# Machine-learning estimates for known or invented materials (not simulated directly)

We ran ML-r²SCAN and HSE06 on Ge₂(CN₂)Cl₂ (C2/m, monoclinic) and found that its intensity of the strongest IR band is 2717 km/mol.
When Na₃ZrCl₇ (Cm, monoclinic) is calculated with ML-r²SCAN, the intensity of the strongest IR band is 422 km/mol.
When CaReF₆ (R3̄, rhombohedral) is calculated with ML-r²SCAN+U and HSE06, the intensity of the strongest IR band is 1271 km/mol.
We ran ML-r²SCAN+U and HSE06 on BaCa₃Mn₃MoP₆O₂₇ (C2/m, monoclinic) and found that its intensity of the strongest IR band is 4331 km/mol.
We ran ML-r²SCAN+U and HSE06 on AlFeBiO₄ (P3₂21, trigonal) and found that its intensity of the strongest IR band is 975 km/mol.
When Cu2InScSeS3 (P1) is calculated with ML-r²SCAN, the intensity of the strongest IR band is 494 km/mol.
When PdOF2 (P21) is calculated with ML-r²SCAN, the intensity of the strongest IR band is 341 km/mol.
When Y₂HgS₄ (Fd3̄m, cubic) is calculated with ML-r²SCAN, the intensity of the strongest IR band is 2213 km/mol.
We ran ML-r²SCAN+rVV10 and HSE06 on Ba₅Fe₄Se₁₁ (Pmn2₁, orthorhombic) and found that its intensity of the strongest IR band is 464 km/mol.
We ran ML-r²SCAN and HSE06 on Eu₂(GeN₂)Cl₂ (C2/m, monoclinic) and found that its intensity of the strongest IR band is 1236 km/mol.
We ran ML-r²SCAN on Ca₂AlVO₆ (C2/m, monoclinic) and found that its intensity of the strongest IR band is 2675 km/mol.
When LaTmTeO₆ (P3̄1c, trigonal) is calculated with ML-r²SCAN+U and HSE06, the intensity of the strongest IR band is 1968 km/mol.
We ran ML-r²SCAN+rVV10 and r²SCAN on Cs₄Hg₆Sb₃Se₃Br₁₉ (Pnma, orthorhombic) and found that its intensity of the strongest IR band is 373 km/mol.
We ran ML-r²SCAN on C14H19NO3 (P21) and found that its intensity of the strongest IR band is 1152 km/mol.
When PH₄Co(HTiO₂)Cl₂ (C2/c, monoclinic) is calculated with ML-r²SCAN+U+rVV10 and HSE06, the intensity of the strongest IR band is 955 km/mol.
We ran ML-r²SCAN+U and HSE06 on ZrZnCoF9 (R-3) and found that its intensity of the strongest IR band is 1601 km/mol.
When Cr₅TcO₁₀ (Pbcn, orthorhombic) is calculated with ML-r²SCAN+U and HSE06, the intensity of the strongest IR band is 2562 km/mol.
We ran ML-r²SCAN on C₁₃H₁₈BrClO₃ (P2₁, monoclinic) and found that its intensity of the strongest IR band is 1071 km/mol.
We ran ML-r²SCAN and HSE06 on RaNp(PO₄)₂ (C2/c, monoclinic) and found that its intensity of the strongest IR band is 2306 km/mol.
We ran ML-r²SCAN and HSE06 on SrSiSnO₆ (P3̄1c, trigonal) and found that its intensity of the strongest IR band is 2601 km/mol.
We ran ML-r²SCAN+rVV10 and r²SCAN on Cs₂Ge₂S₅ (C2/c, monoclinic) and found that its intensity of the strongest IR band is 263 km/mol.
When CsGaTe2 (I4/mcm) is calculated with ML-r²SCAN+rVV10 and r²SCAN, the intensity of the strongest IR band is 273 km/mol.
When RaBa11Te4O24 (I41/a) is calculated with ML-r²SCAN, the intensity of the strongest IR band is 3432 km/mol.
We ran ML-r²SCAN on Rb₄GeO₄ (P2₁/c, monoclinic) and found that its intensity of the strongest IR band is 540 km/mol.
We ran ML-PBEsol+U on HoBO₃ (P1̄, triclinic) and found that its intensity of the strongest IR band is 1066 km/mol.
We ran ML-r²SCAN+rVV10 and r²SCAN on RaAcScSe₄ (C2/m, monoclinic) and found that its intensity of the strongest IR band is 484 km/mol.
We ran ML-r²SCAN+U and HSE06 on Y₂CoScO₆ (P2₁/c, monoclinic) and found that its intensity of the strongest IR band is 1166 km/mol.
When K4NiP2S8 (P-1) is calculated with ML-r²SCAN+rVV10 and r²SCAN, the intensity of the strongest IR band is 904 km/mol.
We ran ML-r²SCAN on KMgSb (P4/nmm) and found that its intensity of the strongest IR band is 356 km/mol.
We ran ML-r²SCAN+rVV10 and r²SCAN on Cu₂SnSeS₂ (Cmc2₁, orthorhombic) and found that its intensity of the strongest IR band is 253 km/mol.
We ran ML-r²SCAN+rVV10 and r²SCAN on BaErAgSe₃ (Cmcm, orthorhombic) and found that its intensity of the strongest IR band is 362 km/mol.
When C₅H₁₁MnBiO₆ (Cc, monoclinic) is calculated with ML-r²SCAN+U+rVV10 and HSE06, the intensity of the strongest IR band is 1263 km/mol.